Approximate values from a learned model for materials that may not exist (not first-principles results):

[ML-r2SCAN+rVV10] HgRaTe₂(010) surface in Pca2₁, no. 29: VBM depth below vacuum = 5.5 eV
[ML-DFT (r2SCAN)] Ca40Sr7GeN32 in Imm2, (010) surface: VBM depth below vacuum = 2.4 eV
[ML-r2SCAN+U+rVV10] CuNa₂O₈Se₂(001) surface in P1̄, no. 2: VBM depth below vacuum = 7.5 eV
[ML-r2SCAN+U] Mg5Ti2Ni2O11 in C2/m, (010) surface: VBM depth below vacuum = 5.3 eV
[ML-DFT (r2SCAN)] GeHgS₄Tl₂(010) surface in Pmn2₁, no. 31: VBM depth below vacuum = 5.2 eV
[ML-DFT (r2SCAN)] Sn2MoO5 in P21/c, (001) surface: VBM depth below vacuum = 6.4 eV
[ML-DFT (r2SCAN)] CsCl-type SSr(211) surface: VBM depth below vacuum = 4.2 eV
[ML-DFT (r2SCAN)] GaSbTe(001) surface in Pnma, no. 62: VBM depth below vacuum = 5.2 eV
[ML-DFT (r2SCAN)] Ag2Se2O7 in C2/c, (100) surface: VBM depth below vacuum = 6.8 eV
[ML-DFT (r2SCAN)] In₂K₂Te₃(101̄) surface in C2/m, no. 12: VBM depth below vacuum = 4.3 eV
[ML-r2SCAN+rVV10] Na4Sr6V5I5O10 in P-1, (001) surface: VBM depth below vacuum = 2.6 eV
[ML-DFT (r2SCAN)] GaNb₃O₁₃Ti₂(101̄) surface in P2/m, no. 10: VBM depth below vacuum = 7.5 eV
[ML-r2SCAN+rVV10] ordered ZnSn₀.₅Ge₁.₅N₃(110) surface in Cmcm, no. 63: VBM depth below vacuum = 5.2 eV
[ML-DFT (r2SCAN)] Au₂O₃Si(011) surface in P2₁2₁2₁, no. 19: VBM depth below vacuum = 6.4 eV
[ML-DFT (r2SCAN)] Bi₃O₃₆ScTa₁₂(101) surface in Pm, no. 6: VBM depth below vacuum = 7.0 eV
[ML-r2SCAN+rVV10] BaPbS4 in I4, (211) surface: VBM depth below vacuum = 4.8 eV
[ML-DFT (r2SCAN)] BeLiN(001) surface in I4₁/acd, no. 142: VBM depth below vacuum = 3.1 eV
[ML-r2SCAN+rVV10] ordered AlSb₀.₇₅P₀.₂₅(110) surface in I4̄2m, no. 121: VBM depth below vacuum = 5.3 eV
[ML-DFT (r2SCAN)] AsLiO₆Te(112̄0) surface in P321, no. 150: VBM depth below vacuum = 8.3 eV
[ML-DFT (r2SCAN)] Li2ZnSnSe4 in I-42m, (110) surface: VBM depth below vacuum = 6.0 eV
[ML-r2SCAN+rVV10] Cs₂GeS₃(101̄) surface in C2/m, no. 12: VBM depth below vacuum = 4.6 eV
[ML-r2SCAN+rVV10] Al₁₄Mg₅P₂₄Si₅(010) surface in P1, no. 1: VBM depth below vacuum = 5.7 eV
[ML-r2SCAN+rVV10] Se(101̄1) surface in R3̄, no. 148: VBM depth below vacuum = 5.4 eV
[ML-DFT (r2SCAN)] GaO₃(111) surface in Pc, no. 7: VBM depth below vacuum = 6.5 eV
[ML-DFT (r2SCAN)] Ag₃Ca₂Mo₂O₁₇V₃(011) surface in Pc, no. 7: VBM depth below vacuum = 6.3 eV
[ML-DFT (r2SCAN)] PbCuScSe2S in P1, (110) surface: VBM depth below vacuum = 5.0 eV
[ML-DFT (r2SCAN)] Ba2ScTaO6 in R-3m, (01-18) surface: VBM depth below vacuum = 5.4 eV
[ML-DFT (r2SCAN)] Bi2MgSe4 in Fd-3m, (100) surface: VBM depth below vacuum = 5.5 eV
[ML-DFT (r2SCAN)] ordered Mg₀.₅Zn₀.₅Te(112) surface in P4̄m2, no. 115: VBM depth below vacuum = 5.8 eV
[ML-DFT (r2SCAN)] O₆RbSbTe(110) surface in Fdd2, no. 43: VBM depth below vacuum = 6.2 eV
[ML-DFT (r2SCAN)] As₂Ca₂Mg₂O(100) surface in I4/mmm, no. 139: VBM depth below vacuum = 3.9 eV
[ML-r2SCAN+rVV10] KTe₂Y(0001) surface in R3̄m, no. 166: VBM depth below vacuum = 2.0 eV